Estimates, from a fitted model

Each compound, then its ML-estimated fundamental band gap [electron volts]
SrAlAsO3F2 | 4.97
Ca₂ZnCd₂Se₂O₂ | 2.11
Al2CuAgSe4 | 2.59
AgSb₂Te₃I | 0.77
InNaO₃ | 3.20
Co₂BeBa₂Se₂O₂ | 1.25
SrNa₂SiS₄ | 4.33
Na6AsS5Cl | 2.78
K1.25Sb1.8125Pb3.5Bi5.4375Se15 | 0.51
Ti₂Tl₂O₇ (space group No. 227) | 2.60
C₁₃.₉₄N₀.₀₆H₁₀ | 2.87
InP₀.₉Sb₀.₁ | 1.12
GdLaSb₂O₈ | 4.01
Ga₀.₆₂Sb₁.₃₈Te₀.₀₁₅ | 0.51
CdSbO₂Br₀.₉Cl₀.₁ | 3.00
NiRbI₃ | 1.48